# Learned estimates of DFT results for possibly hypothetical materials (not calculations)

| Formula | Space group | Case | Method | Remark | Result |
|---|---|---|---|---|---|
| scandium titanium indium selenide (ScTi4In3Se12) | Pm-3m | - | ML-HSE06 hybrid DFT | - | estimated band gap 0.00 eV |
| praseodymium nickel arsenide (PrNi4As2) | P42/mnm | - | ML-r2SCAN meta-GGA | 4f levels left out | estimated band gap 0.00 eV |
| NiHf2O6 | P212121 | (102) surface | ML-r²SCAN+U | - | surface energy 1.51 J/m² |
| lanthanum iridium oxide (LaIrO3) | Pnma | - | ML-r2SCAN meta-GGA | without LO-TO splitting | highest zone-center phonon 618 cm⁻¹ |
| rubidium cadmium bromide (RbCdBr3) | Pnma | - | ML-r2SCAN meta-GGA | - | bulk modulus 20.3 GPa |
| SiO2 with a Ta3V overlayer | - | - | ML-r2SCAN meta-GGA | a learned potential made the glass; this method failed a lab check | effective work function 4.01 eV |
| scandium titanium nitride (Sc4TiN5) | Immm | - | ML-r2SCAN meta-GGA | without LO-TO splitting | highest zone-center phonon 639 cm⁻¹ |
| β-Mn3Al9Si | - | - | ML-r2SCAN meta-GGA | - | mean linear thermal expansion at 300 K 12.8 ppm/K |
| monolayer WSSe (Se side down) supported on AuAl2 (111) | - | - | ML-r²SCAN+rVV10 with HSE06 band edges | this method failed a lab check | electron barrier 0.86 eV |
| Cs6Tl2LaTe4F23 | C2/m | - | ML-r²SCAN+rVV10 | - | estimated band gap 2.51 eV |
| glassy Si–C–N–H (53 at.% Si, 5 at.% C, 24 at.% N and 18 at.% H, 2.235 g/cm3) | - | - | ML-r²SCAN+rVV10 | a learned potential made the glass | Young's modulus 113 GPa |
| AlP (001) contacted by V3Sn | - | - | ML-r2SCAN meta-GGA | - | interface energy 0.69 J/m² |
| K2CeSb2Se6 | C2/m | - | ML-r²SCAN+rVV10 | - | hole mass 1.15 m_e |
| BaCu6Si2S8 | Pbcm | F incorporated on the S sublattice (F_S), at the chemical potential limit most favorable to the defect | ML-r²SCAN with HSE06 band edges | further charges may be stable | formation energy with Fermi level in mid gap 1.64 eV |
| amorphous SiO2/HfO2 with a dipole layer of Sn oxide (3.6×10¹⁴ cations/cm²) | - | - | ML-r2SCAN meta-GGA | a learned potential made the glass; this method failed a lab check; the HfO2 is largely crystalline | threshold shift -0.016 V |
| GaN (10-10) contacted by Yb3Si5 | - | - | ML-r²SCAN with HSE06 band edges | this method failed a lab check | electron barrier 0.84 eV |
| cubic RuS2 (100)/trigonal MgBr2 (0001) heterointerface | - | - | ML-r²SCAN+rVV10 with HSE06 band edges | - | valence offset (film less substrate) 2.33 eV |
| RbSr4Mg3TiNbO12 | P-1 | - | ML-r²SCAN and HSE06 | - | static dielectric constant 24.6 |
| C15H15O2RuS | P-1 | - | ML-r²SCAN+rVV10 | - | bulk modulus 11.8 GPa |
| Pm-3n V3Sn(110) on R-3m Bi2Te2S(0001) | - | - | ML-r²SCAN+rVV10 with HSE06 band edges | this method failed a lab check | electron barrier -0.51 eV |
| indium iron silver sulfide (In2Fe3AgS7) | Cm | - | ML-r2SCAN meta-GGA | - | hole mass 5.0 m_e |
| monolayer BiOI supported on TiSe2 | - | - | ML-r²SCAN+rVV10 | - | unrelaxed work of separation 0.24 J/m² |
| Rb4PoTeI12 | P-1 | - | ML-HSE06 hybrid DFT | - | electronic permittivity 4.99 |
| amorphous In55Sc31Ca14 oxide | - | - | ML-r²SCAN with HSE06's shift | a learned potential made the glass; this method failed a lab check | estimated Tauc gap 3.20 eV |
| In0.25Al0.75As0.875P0.125/AlAs0.5P0.5 on InP(001) | - | - | ML-HSE06 + SOC | this method failed a lab check | hole barrier from the first layer into the second 0.14 eV |
| F-43m GaSb(111)A on P63/mmc InSe(0001) | - | - | ML-r²SCAN+rVV10 | this method failed a lab check | work of separation 0.30 J/m² |
| ZnGa2SiO6 | R-3m | - | ML-r2SCAN meta-GGA | - | formation energy -2.13 eV per atom |
| ruthenium phosphide (RuP4) | P-1 | As incorporated on the P sublattice (As_P), at the chemical potential limit most favorable to the defect | ML-r²SCAN with HSE06 band edges | further charges may be stable | formation energy with Fermi level in mid gap 0.20 eV |
| radium zirconium tantalum oxide (Ra2ZrTaO6) | P21/c | - | ML-r2SCAN meta-GGA | - | bulk modulus 166 GPa |
| Ni6B2P | P6/mmm | - | ML-r2SCAN meta-GGA | - | formation energy -0.29 eV per atom |
| face-centered cubic Rh (111)/rhombohedral Bi2Se3 (0001) | - | - | ML-r²SCAN+rVV10 with HSE06 band edges | this method failed a lab check | electron barrier -0.67 eV |
| glassy Si0.43Al0.31Y0.26O1.715 | - | - | ML-r²SCAN+rVV10 | a learned potential made the glass | formation energy -3.28 eV/atom |